# ML estimates for known or invented materials (not simulated directly)

| compound | symmetry | method | C13 [GPa] |
|---|---|---|---|
| Hf4VZn3 | P4/mmm | ML-r2SCAN meta-GGA | 102 |